Surrogate-model predictions

crystal & space group & case & theory & result \\
\hline
HfO2 & P21/c & Fe migration by the interstitial mechanism, monoclinic, charge 0 & ML-estimated DFT (r2SCAN) & migration barrier 2.31 eV \\
4H-SiC & - & indium at the carbon position next to nitrogen in an interstitial position & ML-estimated hybrid DFT (HSE06) & pairing energy (> 0 is attractive) for EF at midgap 0.95 eV \\